Ba<sub>2</sub>InTaS<sub>6</sub> (0 1 -2) (space group P-1)
functional: ML-r2SCAN meta-GGA
surface energy: 0.45 J/m2

amorphous N58Si42 at 2.895 g/cm³
functional: ML-r2SCAN+rVV10
remark: a learned potential made the glass
Young's modulus: 247 GPa

Re3Ni7Ge2 (space group P42/n)
functional: ML-r2SCAN meta-GGA
mean linear thermal expansion at 300 K: 9.2 ppm/K

Cmce Bi2TeO6(110) on R-3 Zn2SiO4(11-20)
functional: ML-r2SCAN+rVV10 with HSE06 band edges
valence offset (film less substrate): 0.21 eV

LaMg2NbN4 (space group Pmn21), Pb on La's site, in the growth that favours it most
functional: ML-r2SCAN with HSE06 band edges
remark: further charges may be stable
formation energy with Fermi level in mid gap: 1.35 eV

Cs<sub>3</sub>HBr<sub>2</sub> (space group P-3m1)
functional: ML-r2SCAN+rVV10
hole mass: 9.5 m_e

Ca2ZnSi2O7 (space group P-421m)
functional: ML-r2SCAN meta-GGA
static permittivity: 10.5

Sr<sub>2</sub>YSb<sub>2</sub>PdAu (space group P-1), neutral Y vacancy, under yttrium-rich conditions
functional: ML-r2SCAN meta-GGA
defect formation energy: 3.63 eV

Lu12Nb3VO28 (space group C2221)
functional: ML-r2SCAN0
predicted band gap: 4.52 eV

Ca<sub>5</sub>Si<sub>4</sub> (1 0 -1) (space group P2<sub>1</sub>/c)
functional: ML-r2SCAN meta-GGA
work function: 2.78 eV

TiFe<sub>6</sub>Ga (1 1 1) (space group P4/mmm)
functional: ML-r2SCAN meta-GGA
work function: 4.07 eV

Fm-3m Rb2SnCl6(111) on Pbam Y4C5(100)
functional: ML-r2SCAN+rVV10
remark: this method failed a lab check
work of separation: 1.58 J/m²

cubic RbAu(110)/cubic GaAs(111)B heterostructure, coincidence cell 2
functional: ML-r2SCAN+rVV10 with HSE06 band edges
valence offset (film less substrate): -0.03 eV

54MgO-22.7Al<sub>2</sub>O<sub>3</sub>-23.3SiO<sub>2</sub> glass (mol%)
functional: an ML model of a learned potential
density: 2.78 g/cm³

Au(111)/rock salt-type LiF(001) interface
functional: ML-r2SCAN+rVV10
remark: this method failed a lab check
work of separation: 0.40 J/m²

tetragonal CrO<sub>2</sub>(100) contact on hexagonal CdS(11-20)
functional: ML-r2SCAN+rVV10 with HSE06 band edges
remark: this method failed a lab check
electron barrier: 1.46 eV

single-layer ZrS<sub>2</sub> on a PdTe<sub>2</sub> electrode
functional: ML-r2SCAN+rVV10
unrelaxed work of separation: 0.26 J/m²

Ag<sub>2</sub>BeGeS<sub>4</sub> (space group Pmn2<sub>1</sub>), Sn dopant on a Ge site
functional: ML-r2SCAN with HSE06 band edges
remark: further charges may be stable
transition level above valence band (+1/0): 0.05 eV

B<sub>2</sub>TeO<sub>6</sub> (space group R-3), 300 K
functional: ML-r2SCAN meta-GGA
isotopically pure lattice thermal conductivity: 16.1 W/(m K)

LiBeP (space group P63mc)
functional: ML-r2SCAN meta-GGA
mean linear thermal expansion at 300 K: 16.8 ppm/K

Zr<sub>0.56</sub>Si<sub>0.44</sub>O<sub>1.381</sub>N<sub>0.413</sub> glass
functional: ML-r2SCAN+rVV10
remark: a learned potential made the glass
Young's modulus: 122 GPa

trigonal SiO<sub>2</sub>(10-10)/orthorhombic Ca<sub>2</sub>Sn(100) heterostructure
functional: ML-r2SCAN+rVV10 with HSE06 band edges
valence offset (film less substrate): -5.36 eV

TlAcS<sub>2</sub> (01-12) (space group R-3m), from the bulk band edges
functional: ML-HSE06 hybrid DFT
ionization energy: 4.97 eV

NaGe3O8 (space group P-1), (102) surface, from the bulk band edges
functional: ML-r2SCAN+U
ionization energy: 6.99 eV

tetragonal NbP(001) contact on trigonal Ge<sub>2</sub>As<sub>2</sub>Te<sub>5</sub>(0001)
functional: ML-r2SCAN+rVV10 with HSE06 band edges
remark: this method failed a lab check
electron barrier: 0.07 eV

InRe<sub>3</sub>N<sub>6</sub> (2 1 1) (space group Im-3m)
functional: ML-r2SCAN meta-GGA
surface energy: 0.73 J/m2

Mn3VSe8 (space group C2)
functional: ML-r2SCAN meta-GGA
predicted band gap: 0.00 eV

C<sub>3</sub>H<sub>9</sub>Cl<sub>2</sub>B<sub>5</sub> (space group P-1)
functional: ML-r2SCAN+rVV10
hole mass: 10.5 m_e

Mn(CS3)2·6H2O (space group P-1)
functional: ML-r2SCAN+U+rVV10
mean electron mass: 6.0 m_e

GaTaSe<sub>4</sub> (space group P2/c)
functional: ML-r2SCAN meta-GGA
hole mass: 0.77 m_e

Sn<sub>3</sub>SiO<sub>5</sub> (space group Cc), 300 K
functional: ML-r2SCAN+U
isotopically pure lattice thermal conductivity: 1.15 W/(m K)

film of tetragonal ZnF<sub>2</sub>(101) on pyroxene-type BiGaO<sub>3</sub>(010)
functional: ML-r2SCAN+rVV10
remark: this method failed a lab check
work of separation: 0.34 J/m²